# Values estimated by a neural network for real and hypothetical materials (not first-principles results)

Calculations on SrCa2Y12Al6Sn4 (Immm) with ML-r2SCAN (remark: probably metallic, and in good metals electrons carry most of the heat) yield a minimum phonon thermal conductivity of 0.62 W m-1 K-1.
With ML-r2SCAN, we obtain for Eu<sub>3</sub>Pd<sub>2</sub> (R-3, rhombohedral) (remark: probably metallic, and in good metals electrons carry most of the heat) a minimum phonon thermal conductivity of 0.34 W m-1 K-1.
Calculations on CaGa<sub>3</sub>Hf<sub>4</sub> (P4/mmm, tetragonal) with ML-r2SCAN (remark: probably metallic, and in good metals electrons carry most of the heat) yield a minimum phonon thermal conductivity of 0.62 W m-1 K-1.
Calculations on B (P6<sub>3</sub>/mmc, hexagonal) with ML-r2SCAN yield a minimum phonon thermal conductivity of 3.1 W m-1 K-1.
With ML-r2SCAN, we obtain for Sc<sub>3</sub>Ir<sub>4</sub>Al (P4/mmm, tetragonal) (remark: probably metallic, and in good metals electrons carry most of the heat) a minimum phonon thermal conductivity of 0.9 W m-1 K-1.
With ML-r2SCAN+U, we obtain for BiMg<sub>2</sub>O<sub>4</sub> (Fd-3m, cubic) (remark: probably metallic, and in good metals electrons carry most of the heat) a minimum phonon thermal conductivity of 1.1 W m-1 K-1.
With ML-r2SCAN, we obtain for NaGa(CN2)2 (P21/m) a minimum phonon thermal conductivity of 1.3 W m-1 K-1.
With ML-r2SCAN+rVV10, we obtain for CdSb<sub>2</sub>Se<sub>4</sub> (C2/m, monoclinic) a minimum phonon thermal conductivity of 0.34 W m-1 K-1.
With ML-r2SCAN, we obtain for Zn<sub>12</sub>BRhPb<sub>2</sub> (Pmm2, orthorhombic) (remark: probably metallic, and in good metals electrons carry most of the heat) a minimum phonon thermal conductivity of 0.62 W m-1 K-1.
With ML-r2SCAN+rVV10, we obtain for RuSb<sub>6</sub>Mg<sub>2</sub> (P-62m, hexagonal) (remark: probably metallic, and in good metals electrons carry most of the heat) a minimum phonon thermal conductivity of 0.46 W m-1 K-1.
With ML-r2SCAN, we obtain for Zr<sub>6</sub>C<sub>2</sub>OS<sub>3</sub> (C2/m, monoclinic) (remark: probably metallic, and in good metals electrons carry most of the heat) a minimum phonon thermal conductivity of 1.4 W m-1 K-1.
Calculations on SrCo<sub>2</sub>Sb<sub>2</sub> (I4/mmm, tetragonal) with ML-r2SCAN (remark: probably metallic, and in good metals electrons carry most of the heat) yield a minimum phonon thermal conductivity of 0.64 W m-1 K-1.